crystal	space group	theory	remark	minimum lattice thermal conductivity [W/(m K)]
CaCoTiSi2	I-4m2	ML-r²SCAN	probably metallic, and in good metals electrons carry most of the heat	1.20
MgSi₁₆Os₁₂Ru₃	Pm	ML-r²SCAN	probably metallic, and in good metals electrons carry most of the heat	1.26
Nd₅Bi₄S	Immm	ML-r²SCAN+rVV10	probably metallic, and in good metals electrons carry most of the heat	0.428
Sm2ZrSn6	Fm-3m	ML-r²SCAN	probably metallic, and in good metals electrons carry most of the heat	0.486
RuNbIr₄	F-43m	ML-r²SCAN	probably metallic, and in good metals electrons carry most of the heat	1.10
AuNiV2	I-42m	ML-r²SCAN	probably metallic, and in good metals electrons carry most of the heat	0.94
MoCo2B4	Immm	ML-r²SCAN	probably metallic, and in good metals electrons carry most of the heat	2.64
Zn4MnTe5	P3m1	ML-r²SCAN+rVV10	-	0.450
BaV₇Ga₂RuAu	P31m	ML-r²SCAN	probably metallic, and in good metals electrons carry most of the heat	0.770
Al₂Cu₂SnSe₇	Pnma	ML-r²SCAN+rVV10	probably metallic, and in good metals electrons carry most of the heat	0.448
LaIrY₂	Cmcm	ML-r²SCAN	probably metallic, and in good metals electrons carry most of the heat	0.406
Sc2MoO6	Pbcn	ML-r²SCAN	-	1.72